Learned estimates of DFT results for materials that may not exist.

an ML model of a dielectric-dependent hybrid + SOC run on YLuO3/Ba0.5Sr0.5Hf0.25Ti0.75O3 on SrHf0.5Ge0.5O3(001) (remark: this method failed a lab check) finished: VBO (YLuO3 − Ba0.5Sr0.5Hf0.25Ti0.75O3) = 0.3 eV
ML-r²SCAN+rVV10 run on AsOCl2F(210) (Pnma, no. 62) finished: VBM depth below vacuum = 8.6 eV
ML-r²SCAN with HSE06's shift run on amorphous P20.2Lu17.9O30.9N30.9 (remark: a learned potential made the glass; this method failed a lab check) finished: predicted E_Tauc = 4.5 eV
ML-r2SCAN run on zirconium in silver at 500 K finished: Gibbs energy of GB segregation = -0.2 eV
ML-r²SCAN with HSE06's shift run on amorphous Si-Mg-Y-O (cation ratio Si:Mg:Y = 61:32:7) (remark: a learned potential made the glass; this method failed a lab check) finished: predicted E_Tauc = 6.4 eV
ML-HSE06 + SOC run on AlAs/InP0.5Sb0.5 on GaSb(110) (remark: this method failed a lab check) finished: CBO (InP0.5Sb0.5 − AlAs) = -0.2 eV
ML-r2SCAN run on BaPd6Sb4(21-30) (P-6m2, no. 187) finished: work function φ = 4.0 eV
ML-r2SCAN run on Ti12VMo3N20 (Cm, no. 8) finished: predicted bandgap = 0.0 eV
ML-r2SCAN run on Ru2MnAs2(221) (P4/mbm, no. 127) finished: r²SCAN adsorption energy of H = -0.6 eV
ML-r2SCAN run on rubidium metaphosphate (RbPO3) (Cmce, no. 64) finished: predicted bandgap = 5.6 eV
ML-r²SCAN with HSE06 band edges run on cuspidine (Ca4Si2O7F2), P_{Si}, in the growth environment that most promotes this defect (remark: further charges may be stable) finished: defect formation energy E^f for a mid-gap Fermi level = -0.2 eV
ML-r2SCAN run on crystalline Hf3TiN4 in contact with zirconia (remark: a learned potential made the glass; this method failed a lab check) finished: Φ_m,eff = 3.5 eV